ML estimates for known or invented materials (not simulated directly):

formula, symmetry, functional, bulk resistivity at room temperature [micro-ohm cm]
Pd₂W₃, P4/mmm, ML-DFT (PBEsol), 15.4